Properties predicted by machine learning for materials that may not exist (not calculations)

ML-GGA-PBEsol run on cubic HfHNb2 (F-43m, #216) finished: ΔH_f = -0.1 eV/atom
ML-r2SCAN+U run on orthorhombic Sr2La2TiMnO8 (Cmcm, #63) finished: electron band mass = 1.2 mₑ
an ML model of the study of a defect (r2SCAN, against HSE06's band edges) run on orthorhombic La3InO6 (Cmc21, #36), hydrogen in an interstitial position (H_i) (remark: further charges may be stable) finished: E_f(defect) at E_F = (E_V + E_C)/2 for the most favorable chemical potentials = 0.2 eV
ML-r²SCAN run on tetragonal Nb12HfSi3 (I4/m, #87) finished: shear modulus μ = 58 GPa
ML-r2SCAN+rVV10 with HSE06 band edges run on Rh(001) on LiGaO2(010) (β-NaFeO2 structure) finished: n-SBH = 1.9 eV
ML-HSE run on orthorhombic Ba4InIrO8 (Cmmm, #65), (111) slab, from the bulk band edges finished: VBM depth below vacuum = 3.6 eV
ML-r2SCAN+D3 run on amorphous silicon-antimony-sulfur (8 at.% Si, 31 at.% Sb and 61 at.% S) (remark: a learned potential made the glass) finished: E_form = -0.3 eV/atom
ML-r²SCAN run on tetragonal Ho2Ta12Si4Mo12Os3 (P4mm, #99) finished: bulk modulus B = 221 GPa
ML-HSE06+SOC run on In0.75Al0.25As–AlAs0.4375Sb0.5625 heterointerface, strained to AlAs0.25Sb0.75 (001) (remark: this method failed a lab check) finished: conduction band offset (second layer relative to the first layer) = 0.8 eV
ML-r²SCAN run on SrSeO2(TeO3) (P21) finished: ΔH_f = -1.6 eV/atom
ML-r2SCAN+rVV10 with HSE06 band edges run on CaF2(111)/Ag2SiO3(001) stack finished: valence band offset (film relative to the substrate) = -3.4 eV
ML-r2SCAN+U+rVV10 run on monoclinic Rb2WOF6 (Cm, #8), (010) slab finished: surface energy per unit area = 0.2 J m⁻²
ML-r²SCAN run on a-Si25.1Al11Sr3.1O42.5N18.2 (remark: a learned potential made the glass) finished: estimated band gap (tail states included) = 3.6 eV
ML-r2SCAN with HSE06's shift run on a-Zr-Ta-Al-Y-O (cation ratio Zr:Ta:Al:Y = 66:15:14:5) (remark: a learned potential made the glass; this method failed a lab check) finished: estimated Tauc gap = 5.0 eV
ML-r2SCAN+rVV10 with HSE06 band edges run on monolayer WS2 on IrO2(110) (remark: this method failed a lab check) finished: n-SBH = 1.6 eV
ML-r2SCAN+rVV10 run on a-Zr-Y-Hf-O (cation ratio Zr:Y:Hf = 71:26:3) (remark: a learned potential made the glass) finished: density = 5.6 g cm⁻³